Surrogate-model predictions for real and hypothetical materials (not first-principles results):

| compound | symmetry | system | theory | remark | result |
|---|---|---|---|---|---|
| YbSbO3 | Pnma | - | ML-r2SCAN+U | - | hole effective mass mh* 2.2 m₀ |
| tetragonal Sc4Rh7As6 | P4/nmm | (102) facet | ML-r2SCAN | - | workfunction 4.2 eV |
| amorphous TaHfSiZrOx (Ta:Hf:Si:Zr = 70:16:9:5) | - | - | ML-r2SCAN+rVV10 | a learned potential made the glass | formation energy -3.1 eV atom⁻¹ |
| I41/amd YSi2(001) on Pcca BiGaO3(001), fit 2 | - | - | ML-r2SCAN+rVV10 with HSE06 band edges | this method failed a lab check | Schottky barrier Φn 0.4 eV |
| triclinic NbS2Cl2 | P-1 | - | ML-evGW0 | - | predicted electronic band gap 3.1 eV |
| In0.125Ga0.875As0.125P0.875/In0.4375Ga0.5625P on AlP0.375Sb0.625(110) | - | - | ML-HSE06 + SOC | this method failed a lab check | Ec(second layer) - Ec(first layer) 0.0 eV |
| amorphous SiO2/HfO2 with an oxide layer of 50% Cs and 50% Lu | - | - | ML-r2SCAN | a learned potential made the glass; this method failed a lab check; the HfO2 is largely crystalline | Vth change -1.09 V |
| Si(100) (Fd-3m) grown on LiTaO3(11-20) (R3c) | - | - | ML-r2SCAN+rVV10 | this method failed a lab check | work of interfacial separation 1.6 J m-2 |
| monolayer GaTe contacted by Bi(0001) | - | - | ML-r2SCAN+rVV10 with HSE06 band edges | this method failed a lab check | Schottky barrier Φn 0.4 eV |
| monoclinic CoP2 | P2_1/c | H in an interstitial position | ML-r2SCAN with HSE06 band edges | further charges may be stable | ε(+1/0) − Ev 0.7 eV |
| trigonal Ti3C2As | P-3m1 | - | ML-r2SCAN | - | predicted electronic band gap 0.0 eV |
| tetragonal Na2MnSiS4 | I-4 | (100) facet | ML-r2SCAN | - | γ_surf 0.5 J m-2 |
| tetragonal ZrSb4O8 | P-4b2 | - | ML-r2SCAN+rVV10 | without LO-TO splitting | highest-frequency Γ mode without LO–TO splitting 778 1/cm |
| monoclinic MgSi10C10 | Cc | - | ML-B3LYP | - | predicted electronic band gap 2.8 eV |
| amorphous Y–Ga–Te–Se (36 at.% Y, 5 at.% Ga, 46 at.% Te and 13 at.% Se) | - | - | ML-r2SCAN+rVV10 | a learned potential made the glass | E-modulus 40 GPa |
| rhombohedral Li2CdTe2 | R3m | (10-10) facet, from the bulk band edges | ML-r2SCAN+rVV10 | - | ionisation energy 5.3 eV |
| amorphous Al71Se29 oxide | - | - | ML-HSE06 | a learned potential made the glass | predicted Eg (with band tails) 4.7 eV |
| Ni(001) on YB6(111) (calcium hexaboride structure) | - | - | ML-r2SCAN+rVV10 | this method failed a lab check | work of separation (WoS) 3.3 J m-2 |
| BaSn0.25Ti0.75O3/NaTaO3 on BaZr0.75Sn0.25O3(001) | - | - | an ML model of a dielectric-dependent hybrid + SOC | this method failed a lab check | Ec(second layer) - Ec(first layer) 0.4 eV |
| trigonal SrMgTe2 | P3m1 | - | ML-r2SCAN+rVV10 | without LO-TO splitting | highest-frequency Γ mode without LO–TO splitting 247 1/cm |
| orthorhombic Ba2AgIr4O12 | Pmn2_1 | - | ML-HSE06 | - | predicted electronic band gap 0.0 eV |
| rhombohedral Ti40Zn16C21N3 | R-3m | - | ML-r2SCAN | - | average linear thermal expansivity at T = 300 K 8 ppm/°C |
| orthorhombic RbCu3Si2S6 | Fddd | - | ML-r2SCAN and r2SCAN+rVV10 | - | static dielectric constant 8 |
| TlNiTe | Pbca | (210) surface | ML-r2SCAN | - | γ_surf 0.3 J m-2 |
| hexagonal Zr5FeSb3 | P6_3/mcm | (10-10) facet | ML-r2SCAN | - | ΔE_ads(NH3) at the r²SCAN level -1.2 eV |
| YScTi3 | P3 | - | ML-r2SCAN | - | electron-phonon resistivity at 300 K 178 micro-ohm cm |
| amorphous SiAlOx (Si:Al = 77:23) | - | - | ML-r2SCAN with HSE06's shift | a learned potential made the glass; this method failed a lab check | predicted Tauc optical gap 6.9 eV |
| amorphous LaTaSiTiOx (La:Ta:Si:Ti = 48:34:10:8) | - | - | ML-HSE06 | a learned potential made the glass | predicted Eg (with band tails) 5.0 eV |
| monoclinic SrTiV2O8 | C2/m | (010) facet | ML-r2SCAN | - | γ_surf 0.7 J m-2 |
| Cd0.5625Zn0.4375Se/Hg0.625Cd0.3125Mg0.0625S heterojunction on GaAs(001) | - | - | ML-HSE06 + SOC | this method failed a lab check | Ev(first layer) - Ev(second layer) 0.2 eV |
| monoclinic Zn4Ga2Ag2Se3S5 | Cc | - | ML-r2SCAN | - | ΔEf -0.7 eV atom⁻¹ |
| orthorhombic Zr4PdN2 | Cmcm | - | ML-r2SCAN | without LO-TO splitting | highest-frequency Γ mode without LO–TO splitting 521 1/cm |